Neural-network predictions for possibly hypothetical materials.

We ran ML-DFT (r2SCAN) on ScGeIrSi<sub>2</sub> (I-4m2, No. 119) and found that its heat of formation is -0.59 eV per atom.

We ran ML-r2SCAN+rVV10 on Na2CaCdP2 (P-4m2) and found that its conduction-band effective mass is 0.185 mₑ.